Surrogate-model predictions for possibly hypothetical materials.

With ML-r2SCAN, we obtain for Tb₂Cr₄Ge₃Si (P4̄m2) a resistivity × MFP along the best axis of 21.2 ×10⁻¹⁶ Ω m².
With ML-r2SCAN, we obtain for TiGaSr (P2₁/m) a resistivity × MFP along the best axis of 28.0 ×10⁻¹⁶ Ω m².
Calculations on Zr₅Sc₁₅SiO₃ (I4) with ML-r2SCAN yield a resistivity × MFP along the best axis of 31.1 ×10⁻¹⁶ Ω m².
Calculations on Sr₂LaTe₃ (P3̄m1) with ML-r2SCAN+rVV10 yield a resistivity × MFP along the best axis of 30.1 ×10⁻¹⁶ Ω m².
With ML-r2SCAN, we obtain for Hf₂Th₄Al₃C₃ (C2/c) a resistivity × MFP along the best axis of 22.9 ×10⁻¹⁶ Ω m².
With ML-r2SCAN, we obtain for Ni₃IrPd₂Rh₁₈ (P2₁) a resistivity × MFP along the best axis of 7.8 ×10⁻¹⁶ Ω m².
Calculations on Ca2ZrTi10In5O10 (P4/mmm) with ML-r2SCAN yield a resistivity × MFP along the best axis of 24.4 ×10⁻¹⁶ Ω m².
Calculations on YScIn₅Pd₃ (Cm) with ML-r2SCAN yield a resistivity × MFP along the best axis of 15.2 ×10⁻¹⁶ Ω m².
Calculations on La₃NBi (Cmmm) with ML-r2SCAN+rVV10 yield a resistivity × MFP along the best axis of 16.7 ×10⁻¹⁶ Ω m².
With ML-r2SCAN+rVV10, we obtain for O₃Se₂ (R3̄m) a resistivity × MFP along the best axis of 19.9 ×10⁻¹⁶ Ω m².
Calculations on Sc₂Fe₂Zn (C2/m) with ML-r2SCAN yield a resistivity × MFP along the best axis of 17.2 ×10⁻¹⁶ Ω m².
Calculations on La₆Ag₃Mo (P4mm) with ML-r2SCAN yield a resistivity × MFP along the best axis of 18.1 ×10⁻¹⁶ Ω m².